monoclinic Ga7 P9 [Pm, no. 6] was studied in ML-r2SCAN shifted to the HSE06 gap, where its birefringence at 589 nm equals 0.197. Within ML-r2SCAN+rVV10, the Rh(111)–VB(111) interface is found to have a spacing of 1.67 Å.